Estimates for ideal, clean interfaces

{"compound": "P6222 TaGe2(10-11) on Fm-3m NdN(100)", "method": "surrogate r2SCAN+rVV10", "remark": "this method failed a lab check: work of separation", "work of separation W_sep [J m⁻²]": 1.91}
{"compound": "P4/mbm Nb3Si2(111) on I-42d AgAlTe2(110)", "method": "surrogate r2SCAN+rVV10", "remark": "this method failed a lab check: work of separation", "work of separation W_sep [J m⁻²]": 2.09}
{"compound": "Ir(100) [Fm-3m] on top of LiPd(10-11) [P-6m2]", "method": "surrogate r2SCAN+rVV10", "work of separation W_sep [J m⁻²]": 3.82}
{"compound": "Pm-3n Nb3Pt(100) on C2/m TaSb2(001)", "method": "surrogate r2SCAN+rVV10", "work of separation W_sep [J m⁻²]": 3.83}
{"compound": "Pnnm OsAs2(010) on I-42d MgGeP2(110)", "method": "surrogate r2SCAN+rVV10", "work of separation W_sep [J m⁻²]": 1.85}
{"compound": "ScPd3(100) [Pm-3m] on top of LiF(100) [Fm-3m]", "method": "surrogate r2SCAN+rVV10", "remark": "this method failed a lab check: work of separation", "work of separation W_sep [J m⁻²]": 0.9}
{"compound": "R-3c GaF3(10-14) on Ibam Ba2ZnSb2(010)", "method": "surrogate r2SCAN+rVV10", "work of separation W_sep [J m⁻²]": 0.87}
{"compound": "PtSi(100) [Pnma] on top of CuAu(110) [P4/mmm]", "method": "surrogate r2SCAN+rVV10", "work of separation W_sep [J m⁻²]": 2.73}